C30H26N8NiO4S6 in P-1, No. 2 | ML-r2SCAN+rVV10 | K0 15 GPa
Na6RuO12 in R-3, No. 148 | ML-PBEsol | K0 44 GPa
Ti4CoAg in P4/mmm, No. 123 | ML-r2SCAN | K0 131 GPa
NaYbTe2 in R-3m, No. 166 | ML-r2SCAN+rVV10 | K0 33 GPa
ZrPt2 in P4/m, No. 83 | ML-r2SCAN | K0 202 GPa
Ir2Be2Fe in I4/mmm, No. 139 | ML-r2SCAN | K0 234 GPa
Ca2As(As2) in P21/c, No. 14 | ML-r2SCAN | K0 47 GPa
Ca2CuGe6 in Amm2, No. 38 | ML-PBEsol | K0 66 GPa